Rough figures, taken from calculations and perturbed at random

Task: estimate the approximate HSE06 result for the C_O-Mg_Al pair in alpha-Al2O3 (R-3c).
Answer: energy gain upon C_O(+3) + Mg_Al(-1) → C_O–Mg_Al(+2) 1.57 eV